Approximate values: calculated results with some random noise added.

Modelling a zinc dopant on an aluminum site paired with a magnesium dopant on an aluminum site in 2H-AlN with approximate DFT (r2SCAN), one finds that the binding energy of the complex (Mg<sub>Al</sub> (q = 0) + Zn<sub>Al</sub> (q = 0) ⇌ (Mg<sub>Al</sub>-Zn<sub>Al</sub>) (q = 0), positive = bound) is 0.21 eV.
When F on O's site next to F on O's site in wurtzite ZnO (P63mc) is treated with approximate DFT (r2SCAN), the binding energy of the complex (F<sub>O</sub> (q = +1) + F<sub>O</sub> (q = +1) ⇌ (F<sub>O</sub>-F<sub>O</sub>) (q = +2), positive = bound) is -0.6 eV.
According to approximate hybrid DFT (HSE06), the binding energy of the complex (Fermi energy at the valence band edge, positive = bound) for a chlorine dopant on a tellurium site paired with an arsenic dopant on a tellurium site in zinc-blende CdTe (remark: the host may rearrange around As_Te–Cl_Te(+2); the host may rearrange around As_Te(+1)) equals 0.34 eV.
Question: For Sc on Si's site next to vanadium (V, which isn't a vacancy) on Si's site in 4H-SiC (P63mc), what is the binding energy of the complex (Fermi energy at the conduction band edge, positive = bound) in approximate hybrid DFT (HSE06)? Answer: -0.4 eV.
What does approximate hybrid DFT (HSE06) give for the binding energy of the complex (F<sub>O</sub> (q = +1) + Si<sub>Hf</sub> (q = -2) ⇌ (F<sub>O</sub>-Si<sub>Hf</sub>) (q = -1), positive = bound) of a silicon dopant on a hafnium site paired with a fluorine dopant on an oxygen site in monoclinic HfO<sub>2</sub> (P2<sub>1</sub>/c) (remark: some electrons of Si_Hf(-2) may be the host's own)? 0.92 eV.
Question: For Al on Hf's site next to Al on Hf's site in monoclinic HfO2 (P21/c), what is the binding energy of the complex (Al<sub>Hf</sub> (q = -1) + Al<sub>Hf</sub> (q = -1) ⇌ (Al<sub>Hf</sub>-Al<sub>Hf</sub>) (q = -2), positive = bound) in approximate hybrid DFT (HSE06)? Answer: -0.3 eV.
Approximate hybrid DFT (HSE06) binding energy of the complex (Fermi level at the host's own trapped hole's level, positive = bound) for N on O's site next to N on O's site in monoclinic ZrO2 (P21/c) (remark: N_O–N_O(+6) may not be converged): -2.19 eV.
Note on Zr on Y's site next to Zr on Y's site in cubic Y2O3 (Ia-3): binding energy of the complex (Zr<sub>Y</sub> (q = +1) + Zr<sub>Y</sub> (q = +1) ⇌ (Zr<sub>Y</sub>-Zr<sub>Y</sub>) (q = +2), positive = bound) with approximate hybrid DFT (HSE06) is about -0.1 eV.
The approximate DFT (r2SCAN) binding energy of the complex (Mn<sub>Ga</sub> (q = 0) + O<sub>N</sub> (q = +1) ⇌ (Mn<sub>Ga</sub>-O<sub>N</sub>) (q = +1), positive = bound) for Mn on Ga's site next to O on N's site in wurtzite GaN (P63mc) is about 0.83 eV.
This section concerns a nitrogen dopant on an oxygen site paired with a lanthanum dopant on a zirconium site in monoclinic ordered Hf<sub>0.5</sub>Zr<sub>0.5</sub>O<sub>2</sub> (Pc, ordered alloy) (remark: the host may rearrange around La_Zr–N_O(+6); La_Zr–N_O(+6) may not be converged; the host may rearrange around La_Zr(+2); the host may rearrange around N_O(+7); N_O(+7) may not be converged), whose binding energy of the complex (Fermi level at the host's own trapped hole's level, positive = bound) in approximate hybrid DFT (HSE06) is about 0.63 eV.
Note on S on O's site next to S on O's site in wurtzite ZnO (P63mc) (remark: the host may rearrange around S_O(+2)): binding energy of the complex (S<sub>O</sub> (q = 0) + S<sub>O</sub> (q = +2) ⇌ (S<sub>O</sub>-S<sub>O</sub>) (q = +2), positive = bound) with approximate hybrid DFT (HSE06) is about 1.13 eV.
The value we adopt for the approximate DFT (r2SCAN) binding energy of the complex (Hf<sub>Ga</sub> (q = +1) + Li<sub>Ga</sub> (q = 0) ⇌ (Hf<sub>Ga</sub>-Li<sub>Ga</sub>) (q = +1), positive = bound) of a lithium dopant on a gallium site paired with a hafnium dopant on a gallium site in beta-Ga<sub>2</sub>O<sub>3</sub> (C2/m) is -0.1 eV.
Note on a lithium dopant on a gallium site paired with an indium dopant on a gallium site in hexagonal GaN: binding energy of the complex (Fermi energy at the valence band edge, positive = bound) with approximate hybrid DFT (HSE06) is about -0.09 eV.
For a tin dopant on a hafnium site paired with a barium dopant on a hafnium site in baddeleyite-type HfO<sub>2</sub> (remark: the host may rearrange around Ba_Hf–Sn_Hf(+1); a lower state of Ba_Hf–Sn_Hf(+1) may be missing; the host may rearrange around Ba_Hf(+1); a lower state of Ba_Hf(+1) may be missing), the approximate DFT (r2SCAN) binding energy of the complex (Ba<sub>Hf</sub> (q = +1) + Sn<sub>Hf</sub> (q = 0) ⇌ (Ba<sub>Hf</sub>-Sn<sub>Hf</sub>) (q = +1), positive = bound) is 0.75 eV.
Evaluating the binding energy of the complex (Sn<sub>Ga</sub> (q = +1) + Sn<sub>Ga</sub> (q = +1) ⇌ (Sn<sub>Ga</sub>-Sn<sub>Ga</sub>) (q = +2), positive = bound) for Sn on Ga's site next to Sn on Ga's site in wurtzite GaN (P63mc) with approximate hybrid DFT (HSE06) gives -0.14 eV.
For a tantalum dopant on a hafnium site paired with a lanthanum dopant on a zirconium site in monoclinic ordered Hf<sub>0.5</sub>Zr<sub>0.5</sub>O<sub>2</sub> (Pc, ordered alloy), approximate PBE0 gives the binding energy of the complex (La<sub>Zr</sub> (q = -1) + Ta<sub>Hf</sub> (q = 0) ⇌ (La<sub>Zr</sub>-Ta<sub>Hf</sub>) (q = -1), positive = bound) as about 0.50 eV.
This section concerns a tungsten dopant on a hafnium site paired with a silicon dopant on a hafnium site in monoclinic ordered Hf<sub>0.5</sub>Zr<sub>0.5</sub>O<sub>2</sub> (Pc, ordered alloy), whose binding energy of the complex (Si<sub>Hf</sub> (q = +1) + W<sub>Hf</sub> (q = +2) ⇌ (Si<sub>Hf</sub>-W<sub>Hf</sub>) (q = +3), positive = bound) in approximate DFT (r2SCAN) is 0.26 eV.
Note on a germanium dopant on an aluminum site paired with a boron dopant on an aluminum site in w-AlN: binding energy of the complex (B<sub>Al</sub> (q = 0) + Ge<sub>Al</sub> (q = +1) ⇌ (B<sub>Al</sub>-Ge<sub>Al</sub>) (q = +1), positive = bound) with approximate hybrid DFT (HSE06) is about 0.08 eV.
